Output of a DFT surrogate for known or invented materials:

At the ML-r²SCAN with HSE06 band edges level, Pa vacancy in In3PaSn2Te6 (space group C2/m) (remark: further charges may be stable) shows an ε(0/1−) − E_v of 0.01 eV.
At the ML-DFT-HSE06 level, the point defect Va_Ag in AgCuZnSiTe₄ (space group I4̄, No. 82) (remark: further charges may be stable) shows an ε(0/1−) − E_v of 0.04 eV.
According to ML-DD-RSH-CAM, the point defect Va_K in KZn₂(HPO₄)(PO₄) (space group P1̄, No. 2) (remark: further charges may be stable) has an ε(0/1−) − E_v of 2.70 eV.
According to ML-r²SCAN with HSE06 band edges, the point defect Mg_Er in erbium phosphate (space group I4₁/amd, No. 141) (remark: further charges may be stable; 4f levels left out) has an ε(0/1−) − E_v of 1.26 eV.
According to ML-r²SCAN with HSE06 band edges, the point defect Si_As in MgAs₄ (magnesium arsenide) (space group P4₁2₁2, No. 92) (remark: further charges may be stable) has an ε(0/1−) − E_v of 0.22 eV.
According to ML-DFT-HSE06, the point defect Mg_In in InSbS₃ (space group Pnma, No. 62) (remark: further charges may be stable) has an ε(0/1−) − E_v of 0.21 eV.
At the ML-DD-RSH-CAM level, the point defect As_S in AgZn₃GaS₅ (silver zinc gallium sulfide) (space group P1, No. 1) (remark: further charges may be stable) shows an ε(0/1−) − E_v of 1.38 eV.
At the ML-DFT-HSE06 level, the point defect N_As in Al₂SiAs₃ (space group C2/m, No. 12) (remark: further charges may be stable) shows an ε(0/1−) − E_v of 1.62 eV.
According to ML-r²SCAN with HSE06 band edges, the point defect Nb_Hf in Hf₂(CN₂)N₂ (space group P3̄m1, No. 164) (remark: further charges may be stable) has an ε(0/1−) − E_v of 3.05 eV.
At the ML-DD-RSH-CAM level, Li on Ca's site in Ca3AlN3 (space group P21/c) (remark: further charges may be stable) shows an ε(0/1−) − E_v of 0.89 eV.
At the ML-DFT-HSE06 level, vanadium replacing Bi in Hf₂RuPdBi₂ intermetallic (space group I4̄2d, No. 122) (remark: further charges may be stable) shows an ε(0/1−) − E_v of 0.19 eV.
According to ML-r²SCAN with HSE06 band edges, the point defect Ca_Ga in Ga₂SiSe (space group I4̄2d, No. 122) (remark: further charges may be stable) has an ε(0/1−) − E_v of 0.67 eV.
At the ML-DFT-HSE06 level, C on As's site in GaAlAs2 (space group P-4m2) (remark: further charges may be stable) shows an ε(0/1−) − E_v of 0.04 eV.
At the ML-DD-RSH-CAM level, the point defect C_P in Be₂Ge₂AsP₃ (space group C2, No. 5) (remark: further charges may be stable) shows an ε(0/1−) − E_v of 0.03 eV.
At the ML-r²SCAN+rVV10 with HSE06 band edges level, the point defect Va_S in Tl₂Au₄S₃ (thallium gold sulfide) (space group Pmmn, No. 59) (remark: further charges may be stable) shows an ε(0/1−) − E_v of 1.36 eV.
At the ML-r²SCAN with HSE06 band edges level, the point defect Sc_La in La₂ScN₃ (lanthanum scandium nitride) (space group C2/c, No. 15) (remark: further charges may be stable) shows an ε(0/1−) − E_v of 2.27 eV.
At the ML-DFT-HSE06 level, the point defect Va_S in MgZn₂S₃ (magnesium zinc sulfide) (space group P4₂/mnm, No. 136) (remark: further charges may be stable) shows an ε(0/1−) − E_v of 3.40 eV.
According to ML-r²SCAN with HSE06 band edges, the point defect Va_Cu in Cu₂HgSiSe₄ (space group Pmn2₁, No. 31) (remark: further charges may be stable) has an ε(0/1−) − E_v of 0.02 eV.
At the ML-DFT-HSE06 level, vanadium replacing O in CsRb₂HoP₂O₈ (space group P2/m, No. 10) (remark: further charges may be stable; 4f levels left out) shows an ε(0/1−) − E_v of 4.69 eV.
At the ML-r²SCAN with HSE06 band edges level, the point defect Hf_Ca in calcium nitride fluoride (space group Fd3̄m, No. 227) (remark: further charges may be stable) shows an ε(0/1−) − E_v of 2.55 eV.
According to ML-r²SCAN+rVV10 with HSE06 band edges, N on Se's site in CuHg2AlSe4 (space group I-4) (remark: further charges may be stable) has an ε(0/1−) − E_v of 0.01 eV.
According to ML-DFT-HSE06, the point defect Li_Zn in chalcopyrite zinc tin antimonide (remark: further charges may be stable) has an ε(0/1−) − E_v of 0.02 eV.
At the ML-DFT-HSE06 level, Hf vacancy in Hf3GeO8 (space group I-42m) (remark: further charges may be stable) shows an ε(0/1−) − E_v of 1.65 eV.
According to ML-DD-RSH-CAM, the point defect Ti_Zr in Pb₃ZrTi₂O₉ (lead zirconium titanium oxide) (space group Cm, No. 8) (remark: further charges may be stable) has an ε(0/1−) − E_v of 3.56 eV.